According to ML-r2SCAN+rVV10, Hg$_{2}$CdSe$_{2}$S (space group Imm2) has a predicted bandgap of 0.00 eV.
At the ML-r²SCAN level, a-SiO$_{2}$/(Sr,Cs)O$_{x}$/a-HfO$_{2}$ (Sr:Cs = 75:25 in the interlayer) (remark: a learned potential made the glass; this method failed a lab check; the HfO2 is largely crystalline) shows a threshold voltage shift ΔV$_{th}$ of -1.440 V.
At the ML-HSE06 level, RbNa$_{2}$AgF$_{4}$ (space group Cmcm) shows a predicted bandgap of 4.36 eV.
According to ML-r²SCAN, Y$_{3}$Ru$_{4}$In$_{12}$ (space group P6$_{3}$/mmc) has a predicted bandgap of 0.00 eV.
According to ML-RPBE, the (11$\bar{2}$2) facet of AgGa (space group P$\bar{6}$m2) has a DFT (RPBE) adsorption energy for O* of 0.33 eV.
At the ML-r2SCAN+U level, CuMoF6 (space group I4/mmm) shows a predicted bandgap of 0.87 eV.
At the ML-HSE06 with spin–orbit coupling level, the GaSb/MgSTe (43.75% Te) interface (substrate: InP(110)) (remark: this method failed a lab check) shows a CBO (MgS$_{0.5625}$Te$_{0.4375}$ relative to GaSb) of 0.39 eV.
At the ML-r2SCAN+rVV10 level, a bilayer of PdO$_{2}$ (remark: this method failed a lab check) shows an interlayer separation energy of 0.384 J/m2.
According to ML-r²SCAN, V$_{7}$Ti (space group Im$\bar{3}$m) has a modulus of elasticity in shear of 32.7 GPa.
According to ML-r²SCAN, a crystalline Hf$_{3}$AlC$_{4}$ gate on a-Al$_{2}$O$_{3}$ (remark: a learned potential made the glass) has a W$_{sep}$ (unrelaxed) of 3.04 J/m2.
According to ML-HSE06, Ga vacancy in Ca5Ga2Sb6 (space group Pbam) (remark: further charges may be stable) has a (0/+1) thermodynamic transition level above the valence band edge of 0.26 eV.
According to ML-r2SCAN+rVV10 with HSE06 band edges, Fddd TiGe2(010) on R-3m Bi4Te3(01-15) (remark: this method failed a lab check) has a φ$_{Bn}$ of 0.04 eV.
At the ML-r²SCAN level, amorphous Si72B24Ba4 oxide (remark: a learned potential made the glass) shows a zero-frequency dielectric constant of 4.19.
According to ML-r²SCAN, Gd$_{5}$Ir$_{2}$ (space group C2/c) has an ω$_{p}$ of 1.89 eV.
According to ML-r2SCAN+rVV10, Ga (010) in contact with KTaO$_{3}$ (110) (remark: this method failed a lab check) has a work of separation (WoS) of 0.88 J/m2.
According to ML-r2SCAN+rVV10, Au (111) in contact with TiSi (210) (remark: this method failed a lab check) has a work of separation (WoS) of 2.51 J/m2.